At the ML-DFT-r2SCAN level, cubic MoRhIrIn in F-43m shows a largest local spin moment inside an integration sphere of 0.64 μ_B.
At the ML-DFT-r2SCAN level, monoclinic Sc4RuMn in P2_1/m shows a largest local spin moment inside an integration sphere of 3.58 μ_B.
At the ML-r2SCAN+U level, Rb3Na2Li5Mn5O10 in P-4m2 shows a largest local spin moment inside an integration sphere of 3.96 μ_B.
At the ML-r2SCAN+U+rVV10 level, triclinic TiCr2O6 in P1 shows a largest local spin moment inside an integration sphere of 1.80 μ_B.